orthorhombic Ga$_{4}$CO$_{4}$ [Cmc2$_{1}$, no. 36] was studied in ML-DFT (r2SCAN), where its predicted least direct gap slope with log volume equals -5.4 eV.
orthorhombic C$_{4}$H$_{11}$ClGe [Pna2$_{1}$, no. 33] was studied in ML-r2SCAN+rVV10, where its predicted least direct gap slope with log volume equals -0.2 eV.